Estimates, from a fitted model

compound | ML-estimated band gap [electronvolts]
Cu1.55Mn0.45O (Pn-3m, no. 224) 2.14
Sn2O0.2S0.8 0.72
As4K3Li3Mg3 1.43
K2MoO12W3 (P63, no. 173) 2.72
BaTb2O4 (Pnma) 4.77
Co0.95Zn0.05O 3.01
NaZn4P3 1.44
Ca1.4Hg0.6GeSe4 (I-4, no. 82) 2.11
Ag3InGa1.9Al0.1Se6 1.65
CCsMnO4 2.27
HoIn0.89Ga0.11O3 4.11
AgDyPbS3 1.74
Cu3Nb7O19 1.70
Ag2SnTe3 0.23
Zn2.88Cd0.12As2 0.96
Mg3Se4Tl2 2.18